Approximate values: calculated results with some random noise added.

We consider Ga interstitial migration in ZnO (3+ charge state) (remark: In r2SCAN a form with the displaced host atom further from the guest, or the host further rearranged, lies up to 0.3 eV below the lowest compact form), for which the approximate r2SCAN meta-GGA 3D migration energy Em (upper bound) is about 1.70 eV.
Note on F-43m ZrCoBi(110) on P213 FeSi(110): conduction band offset Ec(ZrCoBi) − Ec(FeSi) with approximate r2SCAN+rVV10 with HSE06 band edges is -0.5 eV.
[approximate r2SCAN meta-GGA] The binding energy (positive if bound) for C_B (q = +1) + Si_B (q = +1) → (C_B-Si_B) (q = +2) for the complex formed by substitutional Si on the B site and substitutional C on the B site in c-BN is about -0.53 eV.
Entry for Cl migration by the vacancy mechanism in SnO (P4/nmm, tetragonal, on O's site, paired with a vacancy of O, charge +3) (remark: The lowest form's or the saddle's largest moves, in the smaller cell and then in HSE06, add up to over 0.8 Å, so HSE06's value is less sure): approximate r2SCAN meta-GGA 3D migration energy Em (upper bound) = about 3.0 eV.
The approximate r2SCAN meta-GGA result for the migration energy for two-dimensional diffusion in the (0 0 1) plane of Sn interstitial migration in bulk 2H-MoS₂ (P6₃/mmc, 2+ charge state) (remark: r2SCAN's barrier changed by -0.30 eV from the smaller supercell to the larger, so it may not be converged in the cell's size) is 1.4 eV.
For Pb substituting for Ge or Si at the Si/Si₀.₇₅Ge₀.₂₅(001) interface (2D concentration of 1.66×10¹⁴ atoms per cm²) (remark: the alloy is an ordered stand-in), the impurity energy at the interface relative to the Si interior at the approximate r2SCAN meta-GGA level of theory is -0.1 eV.
For reference, the approximate HSE06 hybrid DFT binding energy (positive if bound) for neutral pair from neutral constituents for the complex formed by the Li interstitial and a substitutional Al dopant in Ge is 1.11 eV.
Q: What is the approximate r2SCAN meta-GGA segregation energy at the most favourable site for K in Ta at 800 K? A: about -2.05 eV.
The approximate r2SCAN+rVV10 unrelaxed W_sep for the hafnium diselenide monolayer/tantalum nitride (100) interface is 1.37 J/m2.
The value we adopt for the approximate HSE06 hybrid DFT migration energy along at least the [1 0 0] direction of In interstitial migration in zinc-blende BAs (F4̄3m, 1+ charge state) (remark: In r2SCAN another form that isn't compact lies up to 0.4 eV below the one that the barrier counts from) is about 1.89 eV.
The entry for Rh Σ11(113) with Si_i at GB site 1 records the approximate r2SCAN (VASP, on a learned potential's structure, mesh ang: 32) grain boundary segregation energy per defect as about -0.46 eV.
In approximate r2SCAN (VASP, relaxed), the change in electron barrier height (ΔΦB,n) associated with a-Ti₀.₅₀Si₀.₅₀/Si contact sample 11 with interstitial C in the film (site 3, neighbors: 1 Ti, 4 Si) is about 0.08 eV.
Result for actinium oxybromide (001) [P4/nmm] with a gallium nitride (100) [F4̄3m] overlayer, approximate r2SCAN+rVV10 level, work of separation: about 2.30 J/m2.
Modelling Sn migration by the interstitial mechanism in AlAs (F-43m, zinc-blende, charge 0) with approximate r2SCAN meta-GGA, one finds that the three-dimensional migration energy is about 0.65 eV.
The approximate r2SCAN meta-GGA result for the impurity energy at the interface relative to the Ge interior of S in place of Ge or Si at the interface of Ge on Si0.25Ge0.75(001) (0.79×10¹⁴ per cm²) (remark: the alloy is an ordered stand-in) is -0.1 eV.
For the complex formed by the H interstitial and substitutional N on the O site in rutile GeO₂, the binding energy (positive if bound) for neutral pair from neutral constituents expected from approximate HSE06 hybrid DFT is 3.2 eV.
Approximate r2SCAN meta-GGA puts the E_seg (relative to bulk Si₀.₇₅Ge₀.₂₅) for Be substituting for Ge or Si at the Si/Si₀.₇₅Ge₀.₂₅(001) interface (2D concentration of 1.66×10¹⁴ atoms per cm²) (remark: the alloy is an ordered stand-in) at 0.06 eV.
